Task: estimate the ML-r2SCAN result for Hf3Sn4RhS4 (P-4m2).
Answer: Poisson ratio (ν) 0.29

Task: estimate the ML-r²SCAN+rVV10 result for Cs4SiGeSe4S2 (Cmc21).
Answer: Poisson ratio (ν) 0.31